Surrogate-model predictions

Crystal  Functional  Remark  Result
R-3c Ti2O3 (01-12) covered by Fm-3m Rh2P (110)  estimated r2SCAN+rVV10  -  work per unit area to separate the interface into two free surfaces 1.99 J/m2
C2/c BiO2 (11-1) covered by I4_1md TaP (001)  estimated r2SCAN+rVV10  this method failed a lab check: work of separation  work per unit area to separate the interface into two free surfaces 5.09 J/m2
Pm-3m ScRh3 (111) covered by Fd-3m LaPt2 (111)  estimated r2SCAN+rVV10  -  work per unit area to separate the interface into two free surfaces 3.78 J/m2
P4_12_12 TeO2 (100) covered by P-6m2 ZrTe (10-10)  estimated r2SCAN+rVV10  this method failed a lab check: work of separation  work per unit area to separate the interface into two free surfaces 0.24 J/m2
Pnnm FeAs2 (101) covered by I4/mmm Gd2BiO2 (001)  estimated r2SCAN+rVV10  this method failed a lab check: work of separation  work per unit area to separate the interface into two free surfaces 2.59 J/m2
Pm-3m VTc (110) covered by I4/m Nb5Se4 (100)  estimated r2SCAN+rVV10  -  work per unit area to separate the interface into two free surfaces 1.94 J/m2
Pm-3m CoAl (110) covered by F-43m NiMnSb (110)  estimated r2SCAN+rVV10  -  work per unit area to separate the interface into two free surfaces 3.64 J/m2
R-3m B6O (01-12) covered by Fm-3m ScS (100)  estimated r2SCAN+rVV10  this method failed a lab check: work of separation  work per unit area to separate the interface into two free surfaces 2.34 J/m2
Cmcm NiB (111) covered by Fm-3m YH2 (110)  estimated r2SCAN+rVV10  -  work per unit area to separate the interface into two free surfaces 2.25 J/m2
P-3m1 PtTe2 (0001) covered by P4/mmm CoPt (001)  estimated r2SCAN+rVV10  -  work per unit area to separate the interface into two free surfaces 1.89 J/m2
F-43m ScNiSb (110) covered by P6_3/mmc Zn (0001)  estimated r2SCAN+rVV10  this method failed a lab check: work of separation  work per unit area to separate the interface into two free surfaces 1.5 J/m2
I4/mmm K2UO4 (001) covered by Fm-3m HgPo (100)  estimated r2SCAN+rVV10  this method failed a lab check: work of separation  work per unit area to separate the interface into two free surfaces 0.44 J/m2
I4/mmm ZrH2 (101) covered by P4_2/mnm TaO2 (110)  estimated r2SCAN+rVV10  -  work per unit area to separate the interface into two free surfaces 1.88 J/m2
Pm-3m TiTc (110) covered by P6_322 Ni3N (10-11)  estimated r2SCAN+rVV10  -  work per unit area to separate the interface into two free surfaces 4.43 J/m2
P-3m1 CaZn2P2(10-11) on P-3m1 BaMg2Bi2(10-11)  estimated r2SCAN+rVV10  -  work per unit area to separate the interface into two free surfaces 0.69 J/m2
Pm-3n V3Si (111) covered by R-3m Bi3Se4 (0001)  estimated r2SCAN+rVV10  -  work per unit area to separate the interface into two free surfaces 3.22 J/m2
P63/mmc Nb2AlC(0001) on P63/mcm Nb5N6(0001)  estimated r2SCAN+rVV10  -  work per unit area to separate the interface into two free surfaces 2.59 J/m2
RuAl (110) on InTaO4 (010)  estimated r2SCAN+rVV10  this method failed a lab check: a work of adhesion's change between two substrates  reversible work per unit area to separate the interface into two free surfaces 1.96 J/m2
R32 Ni3Se2(11-20) on P21/m TiS3(001)  estimated r2SCAN+rVV10  this method failed a lab check: work of separation  work per unit area to separate the interface into two free surfaces 1.77 J/m2
P4_2/mnm CoF2 (101) covered by P4/mmm MnGa (001)  estimated r2SCAN+rVV10  this method failed a lab check: work of separation  work per unit area to separate the interface into two free surfaces 1.91 J/m2
I4/mcm CuAl2 (110) covered by C2/m Pt3Si (11-1)  estimated r2SCAN+rVV10  -  work per unit area to separate the interface into two free surfaces 3.78 J/m2
Pd (111) on rutile-structured GeO2 (100)  estimated r2SCAN+rVV10  this method failed a lab check: a work of adhesion's change between two substrates  reversible work per unit area to separate the interface into two free surfaces 0.73 J/m2
I4/mmm Ba2ZrO4 (001) covered by P-3m1 PtTe2 (0001)  estimated r2SCAN+rVV10  this method failed a lab check: work of separation  work per unit area to separate the interface into two free surfaces 0.38 J/m2
P63mc Ru7B3(10-10) on Pmmn Cu3Al(100)  estimated r2SCAN+rVV10  -  work per unit area to separate the interface into two free surfaces 3.9 J/m2